ML estimates for real and hypothetical materials (not simulated directly).

Calculations on the AlN/In0.0625Al0.0625Ga0.875N interface on GaN(0001) with ML-HSE06 with spin–orbit coupling (remark: this method failed a lab check) yield a valence band lineup (AlN measured from In0.0625Al0.0625Ga0.875N) of -0.56 eV.
With ML-HSE06 with spin–orbit coupling, we obtain for the GaAsP (P fraction 0.5)/AlAsP (P fraction 0.6875) interface on GaP(110) (remark: this method failed a lab check) a valence band lineup (GaAs0.5P0.5 measured from AlAs0.3125P0.6875) of 0.72 eV.
Calculations on the ZnSTe (Te fraction 0.875)/InAs interface on InAs(001) with ML-HSE06 with spin–orbit coupling (remark: this method failed a lab check) yield a valence band lineup (ZnS0.125Te0.875 measured from InAs) of -0.10 eV.
Calculations on the GaAsSb (Sb fraction 0.375)/In0.1875Ga0.8125As0.3125P0.6875 interface on GaAs(001) with ML-HSE06 with spin–orbit coupling (remark: this method failed a lab check) yield a valence band lineup (GaAs0.625Sb0.375 measured from In0.1875Ga0.8125As0.3125P0.6875) of 0.80 eV.
With ML-HSE06 with spin–orbit coupling, we obtain for the SiGe (Ge fraction 0.125)/In0.5Al0.3125Ga0.1875As interface on Si0.3125Ge0.6875(001) (remark: this method failed a lab check) a valence band lineup (Si0.875Ge0.125 measured from In0.5Al0.3125Ga0.1875As) of -0.13 eV.
Calculations on the In0.625Al0.375As0.6875Sb0.3125/In0.625Al0.375As0.8125Sb0.1875 interface on InAs(001) with ML-HSE06 with spin–orbit coupling (remark: this method failed a lab check) yield a valence band lineup (In0.625Al0.375As0.6875Sb0.3125 measured from In0.625Al0.375As0.8125Sb0.1875) of 0.08 eV.
Calculations on the Zn0.0625Cd0.9375S0.0625Te0.9375/CdMgSe (Cd fraction 0.1875) interface on ZnTe(110) with ML-HSE06 with spin–orbit coupling (remark: this method failed a lab check) yield a valence band lineup (Zn0.0625Cd0.9375S0.0625Te0.9375 measured from Cd0.1875Mg0.8125Se) of 1.61 eV.
Calculations on the In0.1875Al0.75Ga0.0625As0.375P0.625/AlGaAs (Al fraction 0.25) interface on GaAs(001) with ML-HSE06 with spin–orbit coupling (remark: this method failed a lab check) yield a valence band lineup (In0.1875Al0.75Ga0.0625As0.375P0.625 measured from Al0.25Ga0.75As) of -0.54 eV.